CdMg₂Sb₂ (space group P3̄m1, No. 164) / ML-r2SCAN+rVV10 / density of states effective mass for electrons: 0.55 m_e